Values estimated by a neural network for known or invented materials (not first-principles results):

Calculations on Li on Hg's site in Mg2HgCdS4 [I-42m] (in the growth that favours it most) with ML-r2SCAN with HSE06 band edges (remark: further charges may be stable) yield a formation energy E<sub>f</sub> of the defect with charge +1 for a Fermi level at the top of the valence band of 0.71 eV.